Surrogate-model predictions

## fluorite CaF2, Nb on Ca's site next to interstitial K
surrogate HSE06 results
remark: shallow levels aren't counted
transition level above valence band (-1/-2): 9.29 eV

## monoclinic hafnium oxide (P21/c), interstitial vanadium atom next to an interstitial N atom
estimated hybrid DFT (HSE06) results
remark: shallow levels aren't counted
transition level above valence band (0/-1): 3.95 eV